# Predictions of a model fitted to DFT for real and hypothetical materials

We ran ML-r²SCAN+U on MgZnCo2F8 (space group Pmna) (calculated at 300 K) and found that its κ_ph ∥ c is 6 W/m·K.
When Na2BSO4F3 (space group P-1) (calculated at 300 K) is calculated with ML-r²SCAN, the lattice thermal diffusivity is 0.4 mm²/s.
We ran ML-r²SCAN on Ti4Se3S2 (space group C2/m) and found that its ratio of absorption cross-section to particle volume for a small sphere suspended in water at wavelengths of 400 to 700 nm is 18 μm²/μm³.
When BiMn2 (space group Fd-3m) is calculated with ML-r²SCAN, the bare intraband plasma frequency ħω_p is 2.0 eV.